Estimated by a model fitted to DFT

Q: What does estimated r²SCAN+rVV10 give for Ga₄GeO₈(001) on top of Ba₂ZnN₂(110)?
A: The work of interfacial separation is 1.5 J/m².

Task: estimate the estimated r²SCAN+rVV10 result for SmRh(110) on top of Gd₂Ti₂O₇(100) (remark: this method failed a lab check: work of separation).
Answer: work of interfacial separation 1.7 J/m²

Q: What does estimated r²SCAN+rVV10 give for Zr₂InN(0001) on top of Al₅C₃N(0001) (remark: this method failed a lab check: work of separation)?
A: The work of interfacial separation is 3.3 J/m².

Q: What does estimated r²SCAN+rVV10 give for NbGa₃(101) on top of ZrC(100)?
A: The work of interfacial separation is 2.2 J/m².